Surrogate-model predictions for materials that may not exist (not simulated directly)

* Al$_2$Se$_2$S (#115): ML-r²SCAN+rVV10 bulk elastic modulus 38.3 GPa
* Nb4Ru7Si6 (P63/m): ML-DFT (r2SCAN) bulk elastic modulus 249 GPa